Values estimated by a neural network for materials that may not exist:

## K6MnSe4 in P63mc, (10-10) surface
ML-r²SCAN+rVV10 results
surface formation energy: 0.34 J m⁻²

## Na16Co8Se21 in P1, (10-1) surface
ML-r2SCAN results
surface formation energy: 0.25 J m⁻²

## MoRh in P3̄m1, trigonal, (011̄3) facet
ML-r²SCAN+rVV10 results
surface formation energy: 2.99 J m⁻²

## K3Te8W4Se6 in C2/c, (021) surface
ML-r²SCAN+rVV10 results
surface formation energy: 0.22 J m⁻²